Estimated by a model fitted to DFT

diamond cubic Si, sulfur–iron defect pair (S_{Si}–Fe_{i}) by estimated HSE06 -> pair binding energy (S_{Si}[+] + Fe_{i}[0] → (S_{Si}–Fe_{i})[+], positive means attraction) 0.73 eV
4H-SiC, gold–magnesium defect pair (AuSi–MgSi) by ML-estimated HSE06 -> pair binding energy (Au_{Si}[-] + Mg_{Si}[-] → (Au_{Si}–Mg_{Si})[2-], positive means attraction) 0.19 eV
hafnium oxide (HfO2) (space group Pca2_1), niobium–selenium defect pair (NbHf–SeO) by estimated HSE06 -> pair binding energy (Nb_{Hf}[0] + Se_{O}[0] → (Nb_{Hf}–Se_{O})[0], positive means attraction) 0.56 eV
zincblende InP (space group F-43m), vacancy–potassium defect pair (V_{In}–K_{i}) by estimated HSE06 -> pair binding energy (V_{In}[-] + K_{i}[+] → (V_{In}–K_{i})[0], positive means attraction) 0.87 eV